Output of a DFT surrogate for real and hypothetical materials (not first-principles results)

- Sr2AlSbO5 (111) [Pbcm]: ML-DFT-r2SCAN surface energy γ 0.85 J/m2
- LaS/H-terminated diamond(110) contact: ML-DFT-r2SCAN interfacial energy γ -0.04 J/m2